A machine-learned model estimated all of the following values to approximate the stated functional; they are not calculations or measurements. Some random noise has been added.

The complex binding energy for neutral pair from neutral constituents (> 0 is attractive) obtained with surrogate HSE06 hybrid DFT for the O-Se pair (O(i)–Se(O)) in alpha-Al2O3 is 0.35 eV.
Going by surrogate HSE06 hybrid DFT, the binding energy (positive if they attract) (between neutral defects) for the (V_As–Ag_i) defect complex in zinc-blende GaAs (F-43m, cubic) should be about 2.8 eV.
The relaxed adhesion energy (work per area to split the interface, minimized over which surface keeps the impurity) obtained with surrogate r2SCAN meta-GGA for Cu3Au(111) on Ni2Si(101) with B at an areal density of 2.1 nm^-2 between them (remark: not checked against measurements) is about 2.78 J/m2.
The surrogate r2SCAN meta-GGA best-site segregation energy (interface minus semiconductor interior) for interstitial S at the interface between Pb and Si(001) (remark: an idealized interface) is -2.7 eV.
The segregation energy (minimum dopant energy over interface sites minus its energy within the semiconductor) obtained with surrogate r2SCAN meta-GGA for one Co atom in an interstitial position at the YGe/Si(001) interface (remark: an idealized interface) is -2.4 eV.
